ML-r2SCAN gives Ge2 Si2 Ta1 Ti5 W2 [#186] a G of 98 GPa.
ML-r²SCAN+rVV10 gives amorphous Si64Ca26B10 oxide (remark: a learned potential made the glass) a ΔE_f of -3.04 eV atom⁻¹.
ML-HSE06 predicts that C2H8AgN2O4Tc [#2] has an estimated energy gap of 3.71 eV.
ML-HSE06 gives BaMg2AsSb [P3m1] a high-frequency relative permittivity of 8.5.
ML-r2SCAN gives a neutral O monovacancy in Al1 Bi1 Mg2 O6 [#225] (O-rich) a formation energy E_f of 1.38 eV.
ML-r2SCAN predicts that Cd1 H5 K3 [#140] has an electron effective mass of 0.89 m₀.
ML-r2SCAN gives Ba1 Nb2 O7 Zn1 [#40] a static ε_r of 49.0.
ML-r2SCAN gives Al3In3RuSe11 [C2/m] an electron effective mass of 2.8 m₀.